| Compound | Symmetry | Case | Functional | Ionisation energy [eV] |
|---|---|---|---|---|
| AgHgF3 (121) | Pnma, no. 62 | - | ML-r2SCAN meta-GGA | 6.78 |
| Ca2NbCd3Ga6SbO19 (001) | P-1, no. 2 | - | ML-r2SCAN+rVV10 | 6.42 |
| K4MgCl6 | Aea2 | (010) surface | ML-r2SCAN meta-GGA | 6.19 |
| AgInGeSe4 | I-4 | (100) surface | ML-r2SCAN+rVV10 | 5.98 |
| KLaSiS4 (110) | P21/m, no. 11 | - | ML-r2SCAN+rVV10 | 5.51 |
| CaPtGa2O5 (110) | Cmcm, no. 63 | - | ML-r2SCAN meta-GGA | 4.62 |
| RbKFe2Cl8 (10-1) | C2/m, no. 12 | - | ML-r2SCAN meta-GGA | 7.54 |
| Mg2Sc2Sb2TeSe7 (001) | P-1, no. 2 | - | ML-r2SCAN meta-GGA | 5.50 |
| PbHf2O6 (311) | Pbcn, no. 60 | - | ML-r2SCAN meta-GGA | 6.79 |
| zinc silicon arsenide (ZnSiAs2) | Pbam, no. 55 | (100) surface plane | ML-r2SCAN+rVV10 | 5.00 |
| LaCrO3 | Pnma | (121) surface | ML-r2SCAN meta-GGA | 4.92 |
| CdIn2GeP4 (102) | I-42m, no. 121 | - | ML-r2SCAN meta-GGA | 5.46 |